Formula  Space group  Method  L* (CIELAB colour)
cubic Nb3Ru  Pm-3n  ML-DFT (r2SCAN)  86
tetragonal Ni2RhSc3  P4/mmm  ML-DFT (r2SCAN)  67
tetragonal CoGaLa2Sn  P4/mmm  ML-DFT (r2SCAN)  76
tetragonal Ag9Au3La13Zn5  P4/mmm  ML-DFT (r2SCAN)  82
tetragonal MoPdV2  P4/mmm  ML-DFT (r2SCAN)  83
monoclinic Bi2La2Rh4Si9Sn  C2/m  ML-DFT (r2SCAN)  77
hexagonal AsC3V4  P63/mmc  ML-DFT (r2SCAN)  79
cubic Ga12PtSn4  Im-3m  ML-DFT (r2SCAN)  91
hexagonal CoS  P63/mmc  ML-DFT (r2SCAN)  78
hexagonal Al6CaY2  P6/mmm  ML-DFT (r2SCAN)  78
tetragonal GaTiZn  P4/nmm  ML-DFT (r2SCAN)  77
orthorhombic NbSr3Ti2  Cmmm  ML-DFT (r2SCAN)  78
tetragonal CoNiP2Sr  I-4m2  ML-DFT (r2SCAN)  69
orthorhombic CuScSn  Pnma  ML-DFT (r2SCAN)  74
orthorhombic Co2Ru  Cmcm  ML-DFT (r2SCAN)  85
tetragonal IrNi6Sc2Zn3  I-4m2  ML-DFT (r2SCAN)  81